The numbers that follow are not calculations or measurements: all are machine-learned estimates of what the specified method would give. Some random noise has been added.

When one Cu atom in an interstitial position adjacent to a substitutional Be atom in germanium is treated with estimated HSE06, the association energy (energy released on pairing, with all species neutral) is 1.8 eV.
When a complex of the Se_Ge substitutional defect and one Pt atom in place of a host Si atom at nearest-neighbour separation in SiGe is treated with estimated HSE06, the association energy (energy released on pairing, with all species neutral) is 2.27 eV.
With exchange and correlation described by estimated HSE06, the defect binding energy (pair and separate parts all uncharged, positive means bound) for S at a site normally held by Ge with the La-on-Ge substitution as its nearest neighbour in SiGe, ordered as zinc blende (the real alloy is random) is 1.8 eV.
For the first-neighbour pair formed by Fe at a site normally held by Ge and a single O interstitial in Ge, estimated HSE06 gives the pair dissociation energy (energy needed to split the neutral pair into isolated neutral defects) as about 0.5 eV.
Within estimated HSE06, the sequential binding energy (energy with which the preformed neutral cluster holds one further neutral interstitial) for an extra C atom between lattice sites trapped by a vacant site bordered by four S in substitutional positions in Ge comes to 1.1 eV.
Evaluating the binding energy (neutral pair relative to its separate neutral parts, positive if bound) for the Cr_i defect and a substitutional Sr atom side by side in Ge (Fd-3m) with estimated HSE06 gives 2.3 eV.
As for SiGe (F-43m) containing Ca on the Ge sublattice and Li at an interstitial site as nearest neighbours, the binding energy (drop in energy from two distant neutral defects to one neutral pair) with estimated HSE06 comes out at 2.1 eV.
For the trapping energy (energy released when the neutral cluster binds one more neutral interstitial) for a single H interstitial added to a vacancy whose nearest neighbours include one C in germanium, the estimated HSE06 value is 3.1 eV.
For the complex binding energy (sum of the two neutral formation energies minus that of the neutral pair) of one Zn atom in an interstitial position and Bi on a host lattice site side by side in germanium, estimated HSE06 yields 0.5 eV.
If you need the neutral-state binding energy for a pair of adjacent defects in germanium comprising a single B atom replacing Ge and Ca on a host lattice site, estimated HSE06 gives 0.8 eV.
